orthorhombic strontium yttrium telluride (SrY2Te4) [Pnma, No. 62] / ML-r2SCAN+rVV10 / formation energy per atom -1.81 eV/atom
amorphous Al68Ni24Y8 oxynitride with 19% N / ML-r2SCAN+rVV10 (remark: a learned potential made the glass) / material density 3.76 g cm⁻³
La3AuO6 [P-1] / ML-DFT-HSE06 / estimated electronic band gap 3.51 eV
hexagonal FeTe (iron telluride) [P63mc, No. 186], Fe vacancy migration, ion charge: 2, path: the easiest / ML-r2SCAN+rVV10 on a learned potential's paths / diffusion barrier 0.93 eV
In0.3125Al0.6875N/In0.25Al0.75N on GaN(0001) / ML-HSE06 + spin-orbit coupling (remark: this method failed a lab check) / valence-band edge of the first layer above that of the second layer 0.14 eV
UOs2Si2 [I4/mmm], (110) surface / ML-DFT-r2SCAN / electron work function 4.17 eV
cubic Cr3Fe2Co4Ge2Se [Fm-3m, No. 225] / ML-DFT-r2SCAN / αV/3 at 300 K 11.6 ppm/K
amorphous Ca69Si14Ga9Sn8 oxide / ML-r2SCAN+rVV10 (remark: a learned potential made the glass) / formation energy -2.95 eV/atom
cubic ZnAl2Se4 (zinc aluminum selenide) [Fd-3m, No. 227], (111) slab / ML-DFT-r2SCAN / E_surf 0.59 J/m^2
amorphous Zr51Pt35Ca14 oxide / ML-r2SCAN+rVV10 (remark: a learned potential made the glass) / material density 6.16 g cm⁻³
orthorhombic ordered Cs2Te1.125Se0.375S1.5 [Imm2, No. 44] / ML-r2SCAN+rVV10 / K0 15.6 GPa
orthorhombic calcium magnesium indium oxide (CaMgIn2O5) [Pbam, No. 55], (010) slab, from the bulk band edges / ML-DFT-r2SCAN / ionization energy 6.50 eV
junction between Cd0.5625Hg0.4375Te and Hg0.375Cd0.625S0.3125Te0.6875 on CdTe(110) / ML-HSE06 + spin-orbit coupling (remark: this method failed a lab check) / valence-band edge of the first layer above that of the second layer 0.13 eV
monoclinic C10H14Cl4MnN4 [C2/c, No. 15], neutral C vacancy defect (Vac_C), under carbon-rich conditions / ML-r2SCAN+rVV10 / E_f 0.40 eV
orthorhombic intermetallic NbVRh (110) surface [Imma, No. 74] / ML-DFT-r2SCAN / E_surf 2.70 J/m^2
TiIr/AlN (000-1) metal-semiconductor junction / ML-r2SCAN with HSE06 band edges (remark: this method failed a lab check) / n-type Schottky barrier height 2.29 eV